Machine-learning estimates, not calculations

Q: What does ML-estimated r²SCAN+rVV10 give for a P4/mmm TiAlN2 (110) [rock salt (100)]/Pm-3m YbHg (100) junction?
A: The work of separation is 1.3 J m-2.

Q: What does ML-estimated r²SCAN+rVV10 give for P42/mnm RuO2(110) on P6/mmm ScB2(10-11)?
A: The work of separation is 3.36 J m-2.

Task: estimate the ML-estimated r²SCAN+rVV10 result for a Pmc2_1 AlInN2 (100) [wurtzite (11-20)]/R-3 CaSnO3 (01-12) junction.
Answer: work of separation 2.78 J m-2

Q: What does ML-estimated r²SCAN+rVV10 give for a R-3m MoB2 (10-14)/Pnma YCuS2 (100) junction (remark: this method failed a lab check: work of separation)?
A: The work of separation is 1.42 J m-2.

Task: estimate the ML-estimated r²SCAN+rVV10 result for Cmcm DyCl3(010) on Pnma SnS(100).
Answer: work of separation 0.3 J m-2

Task: estimate the ML-estimated r²SCAN+rVV10 result for Ir (001)/ZrN (110) (rock salt type) (remark: this method has passed no lab check, and failed one on pairs that react).
Answer: work of separation 4.78 J m-2

Task: estimate the ML-estimated r²SCAN+rVV10 result for I4/mmm Ca4P2O(001) on P42/mnm ZnF2(100).
Answer: work of separation 1.44 J m-2

Task: estimate the ML-estimated r²SCAN+rVV10 result for a Cmcm Zr3AlN (001)/Fm-3m Li2O (111) junction (remark: this method failed a lab check: work of separation).
Answer: work of separation 1.22 J m-2

Q: What does ML-estimated r²SCAN+rVV10 give for a Pm-3m LaZn (111)/Pm-3m YAg (110) junction?
A: The work of separation is 1.88 J m-2.

Q: What does ML-estimated r²SCAN+rVV10 give for a Fd-3m YPt2 (110)/Fd-3m YIr2 (110) junction?
A: The work of separation is 4.45 J m-2.

Task: estimate the ML-estimated r²SCAN+rVV10 result for Fm-3m Yb(110) on Pnma NaMgF3(001) (remark: this method failed a lab check: work of separation).
Answer: work of separation 0.7 J m-2

Task: estimate the ML-estimated r²SCAN+rVV10 result for a Fm-3m Ir (110)/R-3m As (0001) junction.
Answer: work of separation 2.32 J m-2

Task: estimate the ML-estimated r²SCAN+rVV10 result for a Pm-3m HfRu (100)/Pnma SrHfO3 (101) junction (remark: this method failed a lab check: work of separation).
Answer: work of separation 1.97 J m-2

Task: estimate the ML-estimated r²SCAN+rVV10 result for a Pm-3n W (110)/Pnma HfSi (001) junction.
Answer: work of separation 4.42 J m-2

Task: estimate the ML-estimated r²SCAN+rVV10 result for a Pmmn Cu3Sn (001)/R-3m GeSb2Te4 (0001) junction (remark: this method failed a lab check: work of separation).
Answer: work of separation 0.46 J m-2

Q: What does ML-estimated r²SCAN+rVV10 give for an Im-3m Cr (100)/F-43m CdTe (110) junction (remark: this method failed a lab check: work of separation)?
A: The work of separation is 1.23 J m-2.